Machine-learning estimates for real and hypothetical materials (not calculations)

ML-r²SCAN predicts that K4Rb2Zr3Tl6S18 in C2/c has an estimated band gap of 1.5 eV.

ML-r²SCAN with HSE06 band edges predicts that a rhodium germanide/zinc oxide (10-10) stack (remark: this method failed a lab check) has an electron injection barrier of 0.0 eV.

ML-r²SCAN gives a ScNiGa2/O-terminated diamond(110) stack an interfacial energy of -2.6 J/m^2.

ML-r²SCAN with HSE06 band edges predicts that a calcium-on-sodium antisite defect (CaNa) in NaCaB5O9 in P2_1/c (in the growth that favours it most) (remark: further charges may be stable) has an energy of defect formation with the Fermi level at the gap centre of 0.2 eV.